Estimates from a network trained on simulations for known or invented materials:

Crystal, Functional, Remark, Ideal work of separation with unrelaxed surfaces [J/m2]
crystalline Mo3ScN4/a-ZrO2 stack, ML-r2SCAN meta-GGA, a learned potential made the glass, 2.3
"Ti3Cu/a-Al2O3 stack, with 4.5 interfacial O atoms per nm²", ML-r2SCAN meta-GGA, a learned potential made the glass, 2.9
Os3Bi/a-Al2O3 stack, ML-r2SCAN meta-GGA, a learned potential made the glass, 0.2
MnRe on amorphous HfO2, ML-r2SCAN meta-GGA, a learned potential made the glass, 2.9
HfAl/a-HfO2 stack, ML-r2SCAN meta-GGA, a learned potential made the glass, 2.9
Hf3Mo on amorphous HfSiO4, ML-r2SCAN meta-GGA, a learned potential made the glass, 2.9
crystalline AgTi/a-Al2O3 stack, ML-r2SCAN meta-GGA, a learned potential made the glass, 2.4
NiCo/a-ZrO2 stack, ML-r2SCAN meta-GGA, a learned potential made the glass, 2.0
"crystalline CuNb/a-HfO2 stack, with 4.5 interfacial O atoms per nm²", ML-r2SCAN meta-GGA, a learned potential made the glass, 3.4
Pd3W/a-ZrO2 stack, ML-r2SCAN meta-GGA, a learned potential made the glass, 1.3
"Ni3Mn/a-Al2O3 stack, with 2 interfacial O atoms per nm²", ML-r2SCAN meta-GGA, a learned potential made the glass, 1.8
crystalline BeWC2 on amorphous HfO2, ML-r2SCAN meta-GGA, a learned potential made the glass, 2.0
Ni3Zn/a-HfSiO4 stack, ML-r2SCAN meta-GGA, a learned potential made the glass, 0.9
crystalline TaZrC2/a-ZrO2 stack, ML-r2SCAN meta-GGA, a learned potential made the glass, 2.1
InSc/a-SiO2 stack, ML-r2SCAN meta-GGA, a learned potential made the glass, 1.4
"crystalline Hf3VN4/a-Al2O3 stack, with 7 interfacial O atoms per nm²", ML-r2SCAN meta-GGA, a learned potential made the glass, 4.3
CdRh on amorphous ZrO2, ML-r2SCAN meta-GGA, a learned potential made the glass, 0.8
"crystalline TaPt/a-HfO2 stack, with 4.5 interfacial O atoms per nm²", ML-r2SCAN meta-GGA, a learned potential made the glass, 3.6
crystalline Cr3Ir/a-ZrO2 stack, ML-r2SCAN meta-GGA, a learned potential made the glass, 3.2
OsRu on amorphous ZrO2 with 2 O/nm² between them, ML-r2SCAN meta-GGA, a learned potential made the glass, 2.3
"crystalline VN/a-ZrO2 stack, with 4.5 interfacial O atoms per nm²", ML-r2SCAN meta-GGA, a learned potential made the glass, 3.8
crystalline Cu3Pd/a-ZrO2 stack, ML-r2SCAN meta-GGA, a learned potential made the glass, 0.9
crystalline Pt3TiC4/a-Al2O3 stack, ML-r2SCAN meta-GGA, a learned potential made the glass, 1.5
Co3Ir/a-SiO2 stack, ML-r2SCAN meta-GGA, a learned potential made the glass, 1.0